Surrogate-model predictions for known or invented materials (not simulated directly):

With ML-r²SCAN, we obtain for trigonal Cs2Pb2Pd2O7 [P-3m1, No. 164] a ΔE(VB1–VB2) of 0.044 eV.